Estimates from a network trained on simulations for real and hypothetical materials (not calculations)

When CsU$_2$O$_6$ [Pc] is calculated with ML-DFT-HSE06, the estimated energy gap is 2.96 eV.
We ran ML-r2SCAN+rVV10 on a Mg (0001)/TiO$_2$ (110) (rutile structure) stack (remark: this method failed a lab check) and found that its ideal work of separation is 2.04 J/m².
We ran ML-r2SCAN+rVV10 on amorphous titanium bismuth oxide (Bi/(Ti+Bi) = 0.16) (remark: a learned potential made the glass) and found that its mass per unit volume is 4.94 g/cm3.
We ran ML-r2SCAN+rVV10 with HSE06 band edges on Sn(100) on Na2O(111) (antifluorite structure) and found that its electron barrier height is 2.13 eV.
We ran ML-r2SCAN+rVV10 with HSE06 band edges on Ni$_2$Si (101) [Pnma] deposited on La$_2$O$_2$S (01-11) [P-3m1] (remark: this method failed a lab check) and found that its electron barrier height is 1.53 eV.
When Pnma Ir3Si4(100) on Pcca BiGaO3(010) is calculated with ML-r2SCAN+rVV10 with HSE06 band edges (remark: this method failed a lab check), the electron barrier height is 0.47 eV.
We ran ML-r2SCAN+rVV10 with HSE06 band edges on a RuAl (110)/CaO (110) (rock salt type) stack and found that its electron barrier height is 1.98 eV.
When Ca15CuSn3I37 [C2/m] is calculated with ML-DFT-HSE06, the estimated energy gap is 2.83 eV.
When Au (111) [Fm-3m] deposited on SrTa$_4$O$_{11}$ (11-20) [P6$_3$22] is calculated with ML-r2SCAN+rVV10 with HSE06 band edges (remark: this method failed a lab check), the electron barrier height is 2.13 eV.
When MnPt (110) [P4/mmm] deposited on PbZrO$_3$ (001) [Pbam], lattice match 2 is calculated with ML-r2SCAN+rVV10 with HSE06 band edges (remark: this method failed a lab check), the electron barrier height is 0.70 eV.
We ran ML-r2SCAN+rVV10 on CuFeSe$_2$ (copper iron selenide) [P1] and found that its κ$_L$ (avg., isotopically pure, 300 K, r2SCAN-BTE) is 3.10 W/m-K.
We ran ML-r2SCAN on a learned potential's paths on yttrium diffusion via vacancies in YPdAg [Cmcm] (path: the easiest) and found that its migration barrier E$_m$ is 1.12 eV.